Estimated by a model fitted to DFT

Task: estimate the ML-estimated r²SCAN+rVV10 result for a TiSe (10-10) (P6_3/mmc)/TaMoN (001) (P4/nmm) junction.
Answer: work of separation per unit area 0.97 J/m^2

Task: estimate the ML-estimated r²SCAN+rVV10 result for Pt3Sn (111)/W5Si3 (101) (W5Si3 type) (remark: this method has passed no lab check, and failed one on pairs that react).
Answer: interface separation energy 3.65 J/m^2

Q: What does ML-estimated r²SCAN+rVV10 give for a VP (10-10) (P6_3/mmc)/Nd2O2Te (103) (I4/mmm) junction (remark: this method failed a lab check: work of separation)?
A: The work of separation per unit area is 0.74 J/m^2.

Task: estimate the ML-estimated r²SCAN+rVV10 result for Cmcm FeAl6(111) on I4/mcm Ta2Ni(101).
Answer: work of separation per unit area 4.33 J/m^2

Task: estimate the ML-estimated r²SCAN+rVV10 result for a ZrO2 (100) (P4_2/nmc)/HfO2 (001) (P4_2/nmc) junction.
Answer: work of separation per unit area 2.13 J/m^2

Q: What does ML-estimated r²SCAN+rVV10 give for a TbN (100) (Fm-3m)/PbSe (100) (Fm-3m) junction?
A: The work of separation per unit area is 0.66 J/m^2.

Q: What does ML-estimated r²SCAN+rVV10 give for P-3m1 BaMg2Sb2(10-11) on I-42m Zr3GeO8(103)?
A: The work of separation per unit area is 1.76 J/m^2.

Task: estimate the ML-estimated r²SCAN+rVV10 result for a LaSeF (10-10) (P6_3/mmc)/Nb2Se9 (010) (P-1) junction.
Answer: work of separation per unit area 0.47 J/m^2

Task: estimate the ML-estimated r²SCAN+rVV10 result for a Ba3SnO (100) (Pm-3m)/Nb3Sn (110) (Pm-3n) junction.
Answer: work of separation per unit area 2.09 J/m^2

Task: estimate the ML-estimated r²SCAN+rVV10 result for a Zr3AlN (010) (Cmcm)/HfSiO4 (101) (I4_1/amd) junction (remark: this method failed a lab check: work of separation).
Answer: work of separation per unit area 2.25 J/m^2

Q: What does ML-estimated r²SCAN+rVV10 give for Cr (110)/MgWO4 (010) (wolframite type) (remark: this method failed a lab check: a work of adhesion's change between two substrates)?
A: The interface separation energy is 1.47 J/m^2.

Q: What does ML-estimated r²SCAN+rVV10 give for a Pd2Si (11-21) (P-62m)/Ni (100) (Fm-3m) junction?
A: The work of separation per unit area is 4.08 J/m^2.